Estimates for ideal, clean interfaces

When P63/mmc Nd(0001) on Fm-3m TaN(100) is calculated with estimated r2SCAN+rVV10, the work of separation is 2.24 J/m².
When SrO2 (001) covered by cubic TaN (100) is calculated with estimated r2SCAN+rVV10 (remark: this method failed a lab check: work of separation), the work of separation is 2.27 J/m².
When Pd3Sn (110) covered by TiSb2 (101) is calculated with estimated r2SCAN+rVV10, the work of separation is 2.68 J/m².
We ran estimated r2SCAN+rVV10 on ZrS (001) covered by tetragonal MoO2 (100) and found that its work of separation is 0.88 J/m².
When ZnGa2O4 (111) covered by BiTaO4 (010) is calculated with estimated r2SCAN+rVV10, the work of separation is 2.01 J/m².
When V3Si (100) covered by Al (110) is calculated with estimated r2SCAN+rVV10, the work of separation is 3.71 J/m².
When Pm-3n V3Sb(110) on P4/mmm NbIr(110) is calculated with estimated r2SCAN+rVV10, the work of separation is 5.24 J/m².
We ran estimated r2SCAN+rVV10 on NbGa3 (101) covered by Ir (100) and found that its work of separation is 4.7 J/m².